Output of a DFT surrogate for known or invented materials:

compound, functional, remark, work of separation [J/m^2]
hexagonal Mg (0001)/cubic Mo3Al2C (100) stack, ML-r²SCAN+rVV10, this method failed a lab check, 2.4
orthorhombic Cd2GeAs4 (001)/monoclinic TaON (11-1) stack, ML-r²SCAN+rVV10, this method failed a lab check, 0.6
"P213 PtAl(110) on R-3m Bi3Se4(0001), fit 2", ML-r²SCAN+rVV10, this method failed a lab check, 1.3
Fm-3m Na2Se(111) on R-3c IrF3(0001), ML-r²SCAN+rVV10, this method failed a lab check, 2.0
tetragonal Dy2O2Te (101)/trigonal La2O3 (0001) stack, ML-r²SCAN+rVV10, this method failed a lab check, 1.1
"cubic GeTe (111)/cubic Cu (110) stack, lattice match 2", ML-r²SCAN+rVV10, this method failed a lab check, 1.8
tetragonal Sn (110)/tetragonal CdSiAs2 (110) stack, ML-r²SCAN+rVV10, this method failed a lab check, 0.9
tetragonal NdOCl (001)/cubic Au (111) stack, ML-r²SCAN+rVV10, this method failed a lab check, 0.5
cubic Li (100)/cubic YH2 (111) stack, ML-r²SCAN+rVV10, this method failed a lab check, 0.9
hexagonal Nb2AlC (0001)/cubic FeRh (100) stack, ML-r²SCAN+rVV10, this method failed a lab check, 5.1
cubic LaN (100)/rhombohedral Sb2Te2Se (0001) stack, ML-r²SCAN+rVV10, this method failed a lab check, 0.5
cubic CdSe (110)/rhombohedral BaSiF6 (11-20) stack, ML-r²SCAN+rVV10, this method failed a lab check, 0.3
Fm-3m K2O(111) on F-43m InP(111)B, ML-r²SCAN+rVV10, this method failed a lab check, 1.1
"orthorhombic AgCd2GaS4 (010)/hexagonal NdGa2 (10-11) stack, lattice match 2", ML-r²SCAN+rVV10, this method failed a lab check, 1.3
cubic Ta (111)/monoclinic Ta2O5 (110) stack, ML-r²SCAN+rVV10, this method failed a lab check, 2.4
P4/nmm ZrSiSe(001) on Fm-3m Li3Sb(100), ML-r²SCAN+rVV10, this method failed a lab check, 0.7